ScGa/ZnO(000-1) metal-semiconductor junction; ML-r2SCAN with HSE06 band edges (remark: this method failed a lab check); n-SBH -0.16 eV